Machine-learning estimates, not calculations

C2/m TaTe2(20-1) on R-3 ScCl3(0001) by estimated r2SCAN+rVV10 (remark: this method failed a lab check: work of separation) => work of separation 0.2 J/m²
I4/mmm Pt2Si(101) on Fm-3m SrCl2(110) by estimated r2SCAN+rVV10 (remark: this method failed a lab check: work of separation) => work of separation 0.6 J/m²
K2Te(110) on top of ScN(100) by estimated r2SCAN+rVV10 => work of separation 0.4 J/m²
Na(100) on top of SrCl2(110) by estimated r2SCAN+rVV10 (remark: this method failed a lab check: work of separation) => work of separation 0.3 J/m²
AlAs(110) on top of OsSi(100) by estimated r2SCAN+rVV10 => work of separation 2.2 J/m²
Pm-3m Cu3Au(111) on Pmmn Cu3Al(100) by estimated r2SCAN+rVV10 => work of separation 3.3 J/m²
RuB2(100) on top of YMg(111) by estimated r2SCAN+rVV10 => work of separation 3.4 J/m²
Sn(110) on top of Hf3Si2(110) by estimated r2SCAN+rVV10 => work of separation 3.1 J/m²
Fe4N(100) on top of Li3N(10-10) by estimated r2SCAN+rVV10 (remark: this method failed a lab check: work of separation) => work of separation 2.4 J/m²
WC(10-10) on top of TbTe(100) by estimated r2SCAN+rVV10 => work of separation 2 J/m²
MgSb2O6(100) on top of CsPbF3(100) by estimated r2SCAN+rVV10 => work of separation 0.6 J/m²
CuMnAs(001) on top of CuAl2(101) by estimated r2SCAN+rVV10 => work of separation 3 J/m²
GaSe(0001) [P6_3/mmc] on top of InGaSb2(001) [zincblende (100)] by estimated r2SCAN+rVV10 => work of separation 0.2 J/m²
Ti2N(110) on top of MoP(10-11) by estimated r2SCAN+rVV10 => work of separation 4.4 J/m²
ScPd3(100) on top of Sr3V2O8(0001) by estimated r2SCAN+rVV10 (remark: this method failed a lab check: work of separation) => work of separation 1 J/m²
R3m MoS2(0001) on Fm-3m K2SiF6(111) by estimated r2SCAN+rVV10 => work of separation 0.2 J/m²
YScO3(100) on top of PdS(101) by estimated r2SCAN+rVV10 => work of separation 1.2 J/m²
IrO2(100) on top of ThSe(100) by estimated r2SCAN+rVV10 => work of separation 4.5 J/m²
ZrNi3(10-10) on top of BaI2(100) by estimated r2SCAN+rVV10 (remark: this method failed a lab check: work of separation) => work of separation 0.9 J/m²
P42/mnm CrO2(101) on P63mc InN(11-20) by estimated r2SCAN+rVV10 (remark: this method failed a lab check: work of separation) => work of separation 1.5 J/m²
I4/mcm Mo5Si3(101) on R-3m Sb(01-15) by estimated r2SCAN+rVV10 => work of separation 2.3 J/m²
Pm-3n Nb3Sn(110) on I4/mmm TiAl3(112) by estimated r2SCAN+rVV10 => work of separation 4 J/m²
Ca(001) on TaN-ended Ta2N(10−11) (ε-Fe2N structure) by estimated r2SCAN+rVV10 (remark: this method has passed no lab check, and failed one on pairs that react) => work of separation 1.9 J/m²
I4/mmm Pt2Si(101) on Pnma Ir2Si(001) by estimated r2SCAN+rVV10 => work of separation 3 J/m²
R-3 SbI3(0001) on F-43m ZnS(111)A by estimated r2SCAN+rVV10 => work of separation 0.5 J/m²
LiH(100) on top of AgCuS(010) by estimated r2SCAN+rVV10 => work of separation 0.3 J/m²
Ti9Se2(010) on top of Ge(111) by estimated r2SCAN+rVV10 (remark: this method failed a lab check: work of separation) => work of separation 1.8 J/m²
Pm-3m ScPd3(111) on Pm-3m PbTiO3(110) by estimated r2SCAN+rVV10 (remark: this method failed a lab check: work of separation) => work of separation 1.9 J/m²
Fm-3m Ni(100) on I4/mmm Ba4Sb2O(001) by estimated r2SCAN+rVV10 (remark: this method failed a lab check: work of separation) => work of separation 1.6 J/m²
La2Si2O7(001) on top of CaZrO3(010) by estimated r2SCAN+rVV10 => work of separation 1.3 J/m²
YRh2(111) on top of Rb2O(110) by estimated r2SCAN+rVV10 (remark: this method failed a lab check: work of separation) => work of separation 1.7 J/m²
Nb3Sn(100) on top of AgInO2(01-12) by estimated r2SCAN+rVV10 (remark: this method failed a lab check: work of separation) => work of separation 2.9 J/m²